Estimates for ideal, clean interfaces

{"compound": "sodium (110)/N-terminated ε-Fe2N-type ditantalum nitride (0001) interface", "method": "ML-r2SCAN+rVV10", "remark": "this method has passed no lab check, and failed one on pairs that react", "ideal work of separation [J/m^2]": 1.41}
{"compound": "RbSmS2 (0001) grown on CsS (101)", "method": "ML-r2SCAN+rVV10", "ideal work of separation [J/m^2]": 0.49}
{"compound": "niobium (110)/rock salt-type niobium nitride (110) interface", "method": "ML-r2SCAN+rVV10", "remark": "this method has passed no lab check, and failed one on pairs that react", "ideal work of separation [J/m^2]": 4.13}
{"compound": "HfRu (110) grown on Rb2CaH4 (001)", "method": "ML-r2SCAN+rVV10", "remark": "this method failed a lab check: work of separation", "ideal work of separation [J/m^2]": 0.82}